Surrogate-model predictions

Task: estimate the surrogate r2SCAN+rVV10 result for Au (111) on Pd$_{7}$Se$_{4}$ (010).
Answer: work of separation W$_{sep}$ 1.96 J/m²

Q: What does surrogate r2SCAN+rVV10 give for NaTmS$_{2}$ (0001) on Ag$_{2}$SO$_{4}$ (111)?
A: The work of separation W$_{sep}$ is 1.05 J/m².

Q: What does surrogate r2SCAN+rVV10 give for Ti$_{2}$GaN (10$\bar{1}$0) on Sr$_{3}$GaN$_{3}$ (10$\bar{1}$1) (remark: this method failed a lab check: work of separation)?
A: The work of separation W$_{sep}$ is 1.35 J/m².

Q: What does surrogate r2SCAN+rVV10 give for ZrSi (010) on W$_{2}$B (211)?
A: The work of separation W$_{sep}$ is 4.08 J/m².